Zn3In2F8 (space group C2/m) by ML-HSE06 -> high-frequency dielectric constant ε∞ 2.73